# Approximate values from a learned model for real and hypothetical materials

Formula & Space group & Theory & Remark & Result \\
\hline
amorphous B₀.₃₃Y₀.₃Si₀.₂₆Nb₀.₁₁O₁.₃₀₉N₀.₂₈₇ & - & ML-r2SCAN+rVV10 & a learned potential made the glass & energy of formation -2.77 eV/atom \\
hexagonal Y₅O₃ & P6₃/mcm, no. 193 & ML-r2SCAN meta-GGA & - & average linear thermal expansion coefficient at room temperature 10.5 ×10⁻⁶ K⁻¹ \\
amorphous As14Si20S66 & - & ML-r2SCAN+D3 & a learned potential made the glass & estimated band gap Eg excluding band-tail states 2.66 eV \\
tetragonal AgZn₂GaTe₄ & I-42m, no. 121 & ML-HSE06 hybrid DFT & - & estimated VBM–CBM gap 1.70 eV \\